Machine-learning estimates, not calculations

crystal & theory & remark & work of separation [J/m²] \\
\hline
Bi(0001)/ZrSi(111) & ML-r²SCAN+rVV10 & this method has passed no lab check, and failed one on pairs that react & 0.9 \\